{"compound": "Cs₅SnAs₃", "space_group": "Pnma, no. 62", "method": "ML-r2SCAN+rVV10", "predicted bandgap [eV]": 0.94}
{"compound": "Ta₂Se (001)/FeGa₃ (001) junction", "method": "ML-r2SCAN+rVV10", "remark": "this method failed a lab check", "separation work [J/m2]": 0.77}
{"compound": "amorphous Ti74La18Si8 oxide", "method": "ML-r2SCAN meta-GGA", "remark": "a learned potential made the glass", "formation energy per atom (ΔE_f) [eV per atom]": -2.99}
{"compound": "Co₂Sc₃N₃", "space_group": "P6₃mc, no. 186", "method": "ML-r2SCAN meta-GGA", "K_0 [GPa]": 177}
{"compound": "Na₃TaTeSe₃", "space_group": "R3m, no. 160", "method": "ML-r2SCAN+rVV10", "hole effective mass [mₑ]": 1.59}
{"compound": "AgPtSe₂", "space_group": "P-1, no. 2", "system": "(0 0 1) surface", "method": "ML-DFT (PBEsol)", "surface energy per unit area [J/m2]": 0.44}
{"compound": "BaPb₃ deposited on amorphous Al₂O₃", "method": "ML-r2SCAN meta-GGA", "remark": "a learned potential made the glass; this method failed a lab check", "effective metal work function [eV]": 3.46}
{"compound": "β-W (100)/PrOCl (001) junction", "method": "ML-r2SCAN+rVV10", "remark": "this method failed a lab check", "separation work [J/m2]": 0.85}
{"compound": "Fm-3m KI(110) on F-43m CdS(110)", "method": "ML-r2SCAN+rVV10 with HSE06 band edges", "band offset VBM(KI) − VBM(CdS) [eV]": -0.48}
{"compound": "As₂GaIrSe₂", "space_group": "P2₁, no. 4", "system": "(1 0 0) surface", "method": "ML-r2SCAN meta-GGA", "energy of adsorption of CO (r²SCAN meta-GGA) [eV]": -1.38}
{"compound": "Cs₂SbTe₈IrPd₃", "space_group": "P2₁/c, no. 14", "method": "ML-r2SCAN+rVV10", "remark": "without LO-TO splitting", "highest-frequency Γ mode without LO–TO splitting [cm^-1]": 214}
{"compound": "V₃Rh/6H-SiC (0001) metal-semiconductor junction", "method": "ML-r2SCAN with HSE06 band edges", "remark": "this method failed a lab check", "φ_Bn [eV]": 0.85}
{"compound": "GaAs₁₋ₓPₓ (x = 0.125)–Ge₁₋ₓSnₓ (x = 0.125) heterointerface grown on Si₀.₇₅Ge₀.₂₅(001)", "method": "ML-HSE06+SOC", "remark": "this method failed a lab check", "band offset CBM(Ge₀.₈₇₅Sn₀.₁₂₅) − CBM(GaAs₀.₈₇₅P₀.₁₂₅) [eV]": -0.18}
{"compound": "Ag2MgGeS4", "space_group": "I-4", "method": "ML-r2SCAN meta-GGA", "clamped-ion dielectric permittivity ε(∞)": 5.74}
{"compound": "Al (110)/ZnTa₂O₆ (001) (C2/m) stack", "method": "ML-r2SCAN+rVV10 with HSE06 band edges", "remark": "this method failed a lab check", "φ_Bn [eV]": 0.87}
{"compound": "Sr₃La₂Rh₅", "space_group": "C2/m, no. 12", "method": "ML-r2SCAN meta-GGA", "formation enthalpy [eV per atom]": -0.44}